Rough figures, taken from calculations and perturbed at random.

For Zn migration by the interstitial mechanism in Si (Fd-3m, diamond-cubic, charge 0), approximate HSE06 gives the 3D migration energy barrier E_m as about 1.3 eV.
With approximate r2SCAN, the upper-bound migration barrier for 3D percolation for Mo_i diffusion in hexagonal SiC (P6_3mc, 4H, neutral) (remark: The lowest form's or the saddle's largest moves, in the smaller cell and then in HSE06, add up to over 0.8 Å, so HSE06's value is less sure; If the spin changes on the way, to 2 unpaired electrons, the barrier in r2SCAN could be as low as 3.34 eV) is about 4.1 eV.
With the approximate HSE06 functional, the (0/-) defect level below the bottom of the conduction band for the F_S-V_Mo associate in molybdenite (MoS2) (P6_3/mmc) works out to 1.22 eV.
For the interface of SiGe (71.875% Ge) with SiGe (59.375% Ge), pseudomorphic on Si0.40625Ge0.59375(001), we find the approximate HSE06 + SOC barrier height for holes going from the first layer to the second layer to be 0.0 eV.
Estimated barrier height for holes going from the bottom layer to the top layer for PtTeSe on Mo0.75W0.25Te2 (remark: this method failed a lab check: barrier for holes) (approximate r²SCAN+rVV10 with HSE06 band edges): about 0.6 eV.
As for Pd_i diffusion in trigonal SiO2 (P3_221, α-quartz, neutral), the migration energy barrier along the [0 0 1] direction with approximate r2SCAN comes out at 0.44 eV.
Using approximate r²SCAN+rVV10 with HSE06 band edges, we find that the barrier height for holes going from the film to the substrate for Fm-3m CdO(100) on P4/nmm SnO(001) is about -0.66 eV.
For the (2+/+) defect level above the top of the valence band of the F_O-La_Al associate in alpha-Al2O3, approximate r2SCAN yields -0.38 eV.
The value we adopt for the approximate HSE06 metastable (-/2-) defect level above the top of the valence band of O on P's site next to O on P's site in zinc-blende GaP (F-43m) is 1.73 eV.
Question: For Ge on Zr's site next to N on O's site in monoclinic ZrO2 (P21/c), what is the metastable (+/0) defect level below the bottom of the conduction band in approximate HSE06? Answer: about 2.62 eV.
As for substitutional As on the N site at the Al0.25Ga0.75N/GaN(0001) interface (2D concentration of 0.71×10¹⁴ atoms per cm²), the E_seg (relative to bulk Al0.25Ga0.75N) with approximate r2SCAN comes out at about -0.33 eV.
In approximate r2SCAN, the lowest energy found relative to the nearest-neighbour configuration for defects 4.2 Å apart in charge state +2 associated with the F_O-Hf_Al associate in theta-Al2O3 is -0.5 eV.
The approximate r2SCAN value of the upper-bound migration barrier for 3D percolation for Br_i diffusion in hexagonal GaN (P6_3mc, wurtzite, +1 charge state) (remark: In r2SCAN a form with the displaced host atom further from the guest, or the host further rearranged, lies up to 0.2 eV below the lowest compact form) is 1.0 eV.
The pairing energy for E_F at the VBM (> 0 is attractive) for the Zn_Si-C_i associate in diamond cubic Si (remark: Zn_Si–C_i(+1) can rearrange into a lower defect; Zn_Si–C_i(+1) has rearranged away from the named sites; the host may rearrange around Zn_Si–C_i(+1); Zn_Si–C_i can rearrange into a lower defect), according to approximate HSE06, is 2.1 eV.
Next is the Cl_O-Y_Al associate in alpha-Al2O3, where approximate HSE06 puts the pairing energy for (Cl_O-Y_Al)^2+ from Cl_O^+ + Y_Al^+ (> 0 is attractive) at 0.39 eV.
Using approximate r²SCAN+rVV10 with HSE06 band edges, we find that the barrier height for electrons going from the substrate to the film for the hexagonal WSe2(0001)/GaSe(0001) (P-6m2) heterojunction is about -0.33 eV.
We report the approximate PBE0 (2+/+) defect level above the top of the valence band for the F_O-F_i associate in monoclinic InGaZnO4 (P2/m, alloy in an ordered configuration) as about 0.39 eV.
The approximate r²SCAN (Ansatz, relaxing) GB segregation energy E_seg per defect for a Σ11(113) copper boundary with its compressed lattice site occupied by Si solute is about 0.38 eV.
